1. YPt2(100)/rhombohedral CuAlO2(01-12) interface: ML-r2SCAN+rVV10 (remark: this method failed a lab check) work of separation 1.55 J/m²
2. BaNb4O6(001)/InSe(0001) (P6_3/mmc) interface: ML-r2SCAN+rVV10 (remark: this method failed a lab check) work of separation 0.61 J/m²
3. Ag(111)/AlGaAs2(100) [zincblende (110)] interface: ML-r2SCAN+rVV10 (remark: this method failed a lab check) work of separation 1.20 J/m²
4. MgCl2(0001)/ZnSnSb2(110) interface: ML-r2SCAN+rVV10 (remark: this method failed a lab check) work of separation 0.15 J/m²
5. Fd-3m ZnAl2O4(100) on P31c Si3N4(10-10): ML-r2SCAN+rVV10 (remark: this method failed a lab check) work of separation 4.14 J/m²
6. ZnV2O6(001)/TiO2(110) (P4_2/mnm) interface: ML-r2SCAN+rVV10 (remark: this method failed a lab check) work of separation 0.87 J/m²
7. P63/mmc AuSn(10-10) on Fm-3m Pb(111): ML-r2SCAN+rVV10 (remark: this method failed a lab check) work of separation 1.06 J/m²
8. Hf3Ge(100)/RuSi(100) interface: ML-r2SCAN+rVV10 (remark: this method failed a lab check) work of separation 4.38 J/m²